Predictions of a model fitted to DFT

According to ML-r2SCAN meta-GGA, NbTa on amorphous SiO2 (remark: a learned potential made the glass) has an unrelaxed work of separation of 2.5 J m⁻².
At the ML-r2SCAN meta-GGA level, an Au3Ga/HfO2 gate stack (remark: a learned potential made the glass) shows an unrelaxed work of separation of 1.0 J m⁻².
At the ML-r2SCAN meta-GGA level, largely disordered InTa on amorphous ZrO2 (remark: a learned potential made the glass) shows an unrelaxed work of separation of 1.7 J m⁻².
At the ML-r2SCAN meta-GGA level, a WFe/ZrO2 gate stack (remark: a learned potential made the glass) shows an unrelaxed work of separation of 3.1 J m⁻².
At the ML-r2SCAN meta-GGA level, a HfSn/HfO2 gate stack, with 4.5 O/nm² at the interface (remark: a learned potential made the glass) shows an unrelaxed work of separation of 3.3 J m⁻².
At the ML-r2SCAN meta-GGA level, Ta3Mg on amorphous HfO2 with 2 O/nm² between them (remark: a learned potential made the glass) shows an unrelaxed work of separation of 3.1 J m⁻².
According to ML-r2SCAN meta-GGA, an Os3Ti/ZrO2 gate stack (remark: a learned potential made the glass) has an unrelaxed work of separation of 3.2 J m⁻².
According to ML-r2SCAN meta-GGA, a crystalline Rh3Nb/HfO2 gate stack, with 2 O/nm² at the interface (remark: a learned potential made the glass) has an unrelaxed work of separation of 3.2 J m⁻².
According to ML-r2SCAN meta-GGA, a crystalline HfNbC2/HfO2 gate stack (remark: a learned potential made the glass) has an unrelaxed work of separation of 1.9 J m⁻².
At the ML-r2SCAN meta-GGA level, a crystalline Ti3HfN4/Al2O3 gate stack, with 4.5 O/nm² at the interface (remark: a learned potential made the glass) shows an unrelaxed work of separation of 4.1 J m⁻².
According to ML-r2SCAN meta-GGA, a Pt3Mn/SiO2 gate stack (remark: a learned potential made the glass) has an unrelaxed work of separation of 0.6 J m⁻².
At the ML-r2SCAN meta-GGA level, a crystalline W3VC4/Al2O3 gate stack (remark: a learned potential made the glass) shows an unrelaxed work of separation of 1.0 J m⁻².
At the ML-r2SCAN meta-GGA level, a crystalline MoScN2/Al2O3 gate stack, with 2 O/nm² at the interface (remark: a learned potential made the glass) shows an unrelaxed work of separation of 3.2 J m⁻².
According to ML-r2SCAN meta-GGA, TaZn on amorphous HfO2 (remark: a learned potential made the glass) has an unrelaxed work of separation of 1.5 J m⁻².
According to ML-r2SCAN meta-GGA, CdRu on amorphous Al2O3 with 4.5 O/nm² between them (remark: a learned potential made the glass) has an unrelaxed work of separation of 2.1 J m⁻².
According to ML-r2SCAN meta-GGA, HfTa on amorphous SiO2 (remark: a learned potential made the glass) has an unrelaxed work of separation of 3.1 J m⁻².